Estimates for ideal, clean interfaces

formula  method  remark  ideal work of separation [J/m2]
orthorhombic ScGe$_2$ (010) on orthorhombic CoB (110)  ML-r2SCAN+rVV10  -  3.5
hexagonal Ru (10$\bar{1}$1) on SiO$_2$ (100) [P4$_1$2$_1$2]  ML-r2SCAN+rVV10  this method failed a lab check: work of separation  2.4
P6/mmm NbB2(0001) on I4/mmm Pt2Si(101)  ML-r2SCAN+rVV10  -  4.3
P63/mmc Zr2InN(0001) on Fm-3m Mg2Si(111)  ML-r2SCAN+rVV10  this method failed a lab check: work of separation  2.1
I4/mmm Mn2Au(001) on Pm-3m YAg(100)  ML-r2SCAN+rVV10  -  2.9
AlB2-type YSi$_2$ (10$\bar{1}$1) on orthorhombic Co$_2$Si (100)  ML-r2SCAN+rVV10  -  3.9
Os(0001) on TiSi2(010) (C49 structure)  ML-r2SCAN+rVV10  this method has passed no lab check, and failed one on pairs that react  4.5
TiO$_2$ (100) [P4$_2$/mnm] on aragonite-type NdBO$_3$ (011)  ML-r2SCAN+rVV10  -  1
CoAl (110)/TaN-terminated ε-TaN-structured TaN (0001) interface  ML-r2SCAN+rVV10  this method has passed no lab check, and failed one on pairs that react  2.7
hexagonal TiB$_2$ (0001) on orthorhombic GeF$_2$ (101)  ML-r2SCAN+rVV10  this method failed a lab check: work of separation  3.3
bcc Ta (110) on γ-AgI (111)A  ML-r2SCAN+rVV10  this method failed a lab check: work of separation  1.6
cubic RuGe (100) on tetragonal SnO$_2$ (101)  ML-r2SCAN+rVV10  -  1.7
monoclinic NiPS$_3$ (001) on cubic ZnGa$_2$O$_4$ (111)  ML-r2SCAN+rVV10  -  0.8
I4/mcm Pt3Ge(211) on P-3m1 SrMg2Bi2(0001)  ML-r2SCAN+rVV10  this method failed a lab check: work of separation  2
cubic V$_3$Ge (111) on L12 CuAu$_3$ (111)  ML-r2SCAN+rVV10  -  3.4
rock-salt ThSe (100) on PbFCl-type LaSF (001)  ML-r2SCAN+rVV10  this method failed a lab check: work of separation  1.4
β′-NbRu (110) on cubic TiC (100)  ML-r2SCAN+rVV10  -  3.8
cubic SrO (100) on cubic GeTe (100)  ML-r2SCAN+rVV10  -  0.6
orthorhombic Ni$_3$B (001) on hexagonal BeO (10$\bar{1}$0)  ML-r2SCAN+rVV10  this method failed a lab check: work of separation  1.2
La (111)/B-terminated ScB$_2$ (0001) interface  ML-r2SCAN+rVV10  this method has passed no lab check, and failed one on pairs that react  4.6
cubic InP (111)B on zinc-blende AlSb (111)A  ML-r2SCAN+rVV10  -  2.3
cubic Co$_2$MnSi (211) on hexagonal YCu$_5$ (10$\bar{1}$0)  ML-r2SCAN+rVV10  -  3.6
tetragonal TaP (101) on rhombohedral Ti$_5$Al$_2$C$_3$ (0001)  ML-r2SCAN+rVV10  -  4.3
Pb (111)/CaSnO$_3$ (001) interface  ML-r2SCAN+rVV10  this method failed a lab check: a work of adhesion's change between two substrates  0.8